Estimated by a model fitted to DFT

* NbN(10-10) (P-6m2)/Sb2S3(100) (Pnma): ML-estimated r2SCAN+rVV10 (remark: this method failed a lab check: work of separation) work of separation 0.37 J/m²
* Pm-3m LaPd3(100) on Im-3m Nb(110): ML-estimated r2SCAN+rVV10 work of separation 4.28 J/m²